These calculated values have been blurred a little, so none is exact

monoclinic HfO2, nearest-neighbour configuration of a single Lu atom replacing Hf and the V_O defect
functional: approximate HSE06
ε(-1/-2) measured down from the conduction band edge: -0.26 eV